Values estimated by a neural network for real and hypothetical materials:

Within ML-r²SCAN, MoFe2P12 (space group Pbcn) (temperature: 300) is found to have a directionally averaged lattice thermal conductivity κl at 300 K for a monoisotopic composition (Peierls–Boltzmann equation, r2SCAN) of 30.3 W m-1 K-1.
Within ML-r²SCAN, Cd4SeS3 (space group Imm2) is found to have a bulk modulus K of 58 GPa.
Within ML-r2SCAN+rVV10, Ba2SrMgTe2S3(10-1) surface (space group P21/m) is found to have a work function Φ of 4.06 eV.
LaAg2SnGe (space group I4mm) was studied in ML-r²SCAN, where its intraband plasma frequency equals 4.17 eV.
InxAl1−xP (x = 0.5)/AlAs1−xPx (x = 0.25), (001) orientation, at the in-plane lattice constant of In0.4375Ga0.5625P was studied in ML-HSE06 + spin-orbit coupling (remark: this method failed a lab check), where its electron barrier from In0.5Al0.5P into AlAs0.75P0.25 equals -0.12 eV.
amorphous As24Ge20Se56 was studied in ML-r2SCAN+rVV10 (remark: a learned potential made the glass), where its density equals 4.32 g/cm³.
Within ML-r2SCAN+rVV10, Na3Gd2ScCl12 (space group C2/c) is found to have an effective mass of electrons of 36 m_e.
Within ML-HSE06, Li incorporated on the Sr sublattice (LiSr) in SrSi7N10 (space group Pc) (remark: further charges may be stable) is found to have a transition level ε(−1/0) measured from the VBM of 0.71 eV.